# Properties predicted by machine learning for materials that may not exist (not first-principles results)

With ML-r²SCAN+U+rVV10, we obtain for (ClH4)2V3O8 [P4bm] a hole effective mass of 15.6 m_0.
Calculations on amorphous As6S94 with ML-r²SCAN+D3 (remark: a learned potential made the glass) yield a form. energy of 0.00 eV atom⁻¹.
Calculations on amorphous Mo53Nb30Zr17 with ML-r²SCAN (remark: a learned potential made the glass; the modulus is about 15% above a fully relaxed glass's) yield a modulus of elasticity in tension of 114 GPa.
With ML-r²SCAN+rVV10, we obtain for P-6m2 MoP(0001) on Cmce Ga(001) (remark: this method failed a lab check) a work of interfacial separation of 3.77 J/m2.
With ML-HSE06+SOC, we obtain for the junction between In0.125Al0.875As0.5625Sb0.4375 and Ga0.3125In0.6875P, coherently strained to (001)-oriented InP (remark: this method failed a lab check) a valence-band edge of the first layer above that of the second layer of 0.35 eV.
With ML-r²SCAN with HSE06 band edges, we obtain for Cu on the Ga site (Cu_Ga) in Sr3Ga3SbSi2O14 [P321] (remark: further charges may be stable) a trap level Et − Ev (0/−1) of 2.94 eV.
With ML-r²SCAN+rVV10, we obtain for the (102) surface of InAlP2 [P-42c] an ionization potential of 5.72 eV.
With ML-r²SCAN, we obtain for Ti3Tl on an amorphous Al2O3 substrate (remark: a learned potential made the glass) an unrelaxed interfacial separation energy per unit area of 1.63 J/m2.
Calculations on a (11-20) slab of Zr2AsTe [R3m] with ML-r²SCAN yield a work function φ of 3.67 eV.
Calculations on TlMgF5 [C2/c] with ML-r²SCAN and HSE06 yield a static relative permittivity of 7.7.
Calculations on amorphous Al48Si41Sc11 oxide with ML-r²SCAN (remark: a learned potential made the glass) yield a form. energy of -3.08 eV atom⁻¹.
Calculations on SrNi4B [P6/mmm] with ML-r²SCAN yield an enthalpy of formation of -0.17 eV atom⁻¹.